Surrogate-model predictions

ML-r²SCAN+rVV10 run on Fm-3m TiN(100) on Pnma SrH2(100) (remark: this method failed a lab check: work of separation) finished: work of separation = 0.99 J/m²
ML-r²SCAN+rVV10 run on I4/mmm In(110) on Pm-3m TbZn(110) finished: work of separation = 1.8 J/m²
ML-r²SCAN+rVV10 run on hexagonal NbN(10-10) with a fcc Cu(110) overlayer finished: work of separation = 2.16 J/m²
ML-r²SCAN+rVV10 run on hexagonal AlB2(10-12) with a L12 ScRh3(100) overlayer finished: work of separation = 5.08 J/m²
ML-r²SCAN+rVV10 run on perovskite CaSnO3(010) with a cubic SrTiO3(100) overlayer finished: work of separation = 2.99 J/m²
ML-r²SCAN+rVV10 run on P-6m2 WN(10-10) on P6/mmm AlB2(10-11) finished: work of separation = 2.18 J/m²
ML-r²SCAN+rVV10 run on cubic InP(110) with a hexagonal NdGa2(0001) overlayer (remark: this method failed a lab check: work of separation) finished: work of separation = 1.96 J/m²
ML-r²SCAN+rVV10 run on tetragonal Ti3Ge(110) with a bcc Mo(110) overlayer finished: work of separation = 4.18 J/m²